Rough figures, taken from calculations and perturbed at random.

With approximate HSE06+SOC, the electron barrier from the first layer into the second for Al0.3125Ga0.6875As/In0.375Ga0.625P on Al0.3125Ga0.6875As(001) is about -0.16 eV.
Checked the approximate HSE06+SOC electron barrier from the first layer into the second for InAs/GaAs0.6875Sb0.3125 on InP(001) and got 0.77 eV.
We report the approximate HSE06+SOC electron barrier from the first layer into the second for InP/In0.875Al0.125As0.5P0.5 on InP(001) as about -0.14 eV.
For In0.625Ga0.375P/GaAs on GaAs(110), the electron barrier from the first layer into the second expected from approximate HSE06+SOC is 0.13 eV.
At the approximate HSE06+SOC level, the electron barrier from the first layer into the second for the MgSTe (50% Te)/AlGaSb (43.75% Al) heterojunction, coherently strained to (110)-oriented InAs (remark: this method failed a lab check: barrier for electrons) is -0.07 eV.
